Properties predicted by machine learning for possibly hypothetical materials (not first-principles results).

Calculations on bilayer CrOI with ML-r²SCAN+rVV10 (remark: this method failed a lab check) yield an energy per unit area required to separate the layers of 0.265 J m-2.
Calculations on amorphous Ta52Si43Fe5 oxide with ML-r²SCAN+rVV10 (remark: a learned potential made the glass) yield a density of 5.19 g/cm^3.
Calculations on K6Pd2PtC2O18 (P2/c, #13) with ML-r²SCAN yield an effective hole mass of 18.4 m_e.
Calculations on Br vacancy migration in SnBr2 (tin(II) bromide) (Pnma, #62) (ion charge: -1, path: the easiest) with ML-HSE06 on a learned potential's paths yield a migration energy ΔE_m of 0.28 eV.
Calculations on an amorphous SiO2–HfO2 dielectric stack incorporating a layer of Pm–Te–O with cation fractions of 75% Pm and 25% Te with ML-r²SCAN (remark: a learned potential made the glass; this method failed a lab check; the HfO2 is largely crystalline) yield a V_t shift of -0.529 V.
With ML-r²SCAN+rVV10, we obtain for Mo(111)/single-layer Bi2Se3 a work per unit area to rigidly separate the interface of 4.45 J m-2.
With ML-r²SCAN+rVV10 with HSE06 band edges, we obtain for cubic MgTe2(100)/orthorhombic AlGaN2(010) [wurtzite (10-10)], fit 2 a band offset VBM(film) − VBM(substrate) of 1.94 eV.
With ML-HSE06 with spin–orbit coupling, we obtain for the SiSn (6.25% Sn)/SiGe (34.375% Ge) interface on Si0.5Ge0.5(001) (remark: this method failed a lab check) a band offset CBM(second layer) − CBM(first layer) of 0.16 eV.
Calculations on FrScMo2Se6 (P-62m, #189) with ML-r²SCAN+rVV10 yield a K_0 of 32.2 GPa.
Calculations on Ba3Sr7Ti6W2N18 (P4mm, #99) with ML-HSE yield an ε_s of 25.2.
With ML-RPBE, we obtain for the Li2Ni2In (0001) surface (R-3m, #166) a CO adsorption energy using the revised PBE functional of Hammer, Hansen and Nørskov of -1.41 eV.
With ML-r²SCAN, we obtain for KNdSiS4 (P21) a K_0 of 25.1 GPa.